Rough figures, taken from calculations and perturbed at random.

Next is Sb migration by the interstitial mechanism in InGaAs2 (P-4m2, ordered zinc-blende, charge +1) (remark: The search reached its limit of time before it had tried every likely hop, so a lower path is likelier than usual), where approximate r2SCAN meta-GGA puts the upper bound to the energy barrier for 2D migration in the (0 0 1) plane at about 1.07 eV.
Within approximate r2SCAN meta-GGA, the upper bound to the energy barrier for 2D migration in the (0 1 0) plane for Pd_i diffusion in polar orthorhombic hafnium oxide (q=0) comes to about 1.29 eV.
System: Zn migration by the interstitial mechanism in Cu2O (Pn-3m, cuprite, charge 0); functional: approximate r2SCAN meta-GGA; ΔE_m for 3D migration: about 1.20 eV.
We consider Fd-3m Gd2Sn2O7(110) on Pa-3 MgTe2(110) (remark: 4f levels left out), for which the approximate r2SCAN+rVV10 with HSE06 band edges conduction band discontinuity ΔE_c (positive if higher in Gd2Sn2O7) is about 0.6 eV.
For the pairing energy (positive if bound) for O_C^0 + V_C^0 -> (O_C–V_C)^0 for O on C's site next to a vacancy of C in C (Fd-3m), the approximate r2SCAN meta-GGA value is about 5.5 eV.
The approximate r2SCAN+rVV10 with HSE06 band edges number for the valence band discontinuity ΔE_v (positive if higher in Mo0.75W0.25Te2) of a ZrSe2/Mo0.75W0.25Te2 heterobilayer (remark: unreliable, as it has next to no gap; this method failed a lab check: barrier for holes) is 0.80 eV.
With the approximate HSE06 hybrid DFT functional, the ΔE_m ([0 1 0] direction) for Zn migration by the interstitial mechanism in YF3 (Pnma, orthorhombic, charge 0) works out to about 0.53 eV.
The pairing energy (positive if bound) for E_F at midgap for Zr on Ga's site next to a vacancy of O in β-Ga2O3 (C2/m) (remark: Zr_Ga–v_O(+3) has rearranged away from the named sites), according to approximate HSE06 hybrid DFT, is -0.80 eV.
Result for Be_i diffusion in monoclinic hafnium oxide (q=+2), approximate r2SCAN meta-GGA level, ΔE_m ([0 0 1] direction): about 0.3 eV.
The approximate HSE06 hybrid DFT prediction for the (1 0 0) in-plane migration barrier of C_i diffusion in monoclinic zirconia (q=-2) is about 1.7 eV.
Question: For a substitutional N impurity (Ge or Si site) at the Si0.5Ge0.5-on-Si(111) interface (1.95×10¹⁴ per cm²) (remark: another sort of site lies lower; the alloy is an ordered stand-in), what is the dopant energy difference (Si0.5Ge0.5 interior minus Si interior) in approximate r2SCAN meta-GGA? Answer: about 0.02 eV.
The predicted grain boundary segregation energy per defect for the second structural variant of the Σ9(114) boundary in tungsten with one chlorine atom occupying interstice 2 and another replacing the host atom at the loosely packed site, using approximate r2SCAN meta-GGA, is about -2.76 eV.
With exchange and correlation described by approximate r2SCAN meta-GGA, the dopant segregation energy (interface minus Si bulk) for Te in place of Ge or Si at the interface of Si0.75Ge0.25 on Si(001) (1.69×10¹⁴ per cm²) (remark: the alloy is an ordered stand-in) is about -0.04 eV.
For Pt3Hf on a-HfO2 (remark: a learned potential made the glass), approximate r2SCAN meta-GGA gives the unrelaxed W_sep as about 1.80 J m-2.
Approximate r2SCAN meta-GGA predicts the diffusion activation energy Q for the palladium–vacancy pair moving on the platinum sublattice in fcc platinum to be about 1.48 eV.
